Surrogate-model predictions

Calculations on Pm-3m SrMg(100) on top of R-3m KPrS2(10-14) with ML-predicted r2SCAN+rVV10 (remark: this method failed a lab check: work of separation) yield a work of separation W_sep of 0.84 J m-2.
Calculations on R-3m KLaO2(10-14) on top of F-43m GaP(100) with ML-predicted r2SCAN+rVV10 yield a work of separation W_sep of 1.26 J m-2.
With ML-predicted r2SCAN+rVV10, we obtain for Pbcn Mo2C(010) on top of Fm-3m PtSn2(111) a work of separation W_sep of 2.42 J m-2.
With ML-predicted r2SCAN+rVV10, we obtain for I4/mmm Gd2BiO2(001) on Aem2 Bi2TeO5(100) (remark: this method failed a lab check: work of separation) a work of separation W_sep of 2.76 J m-2.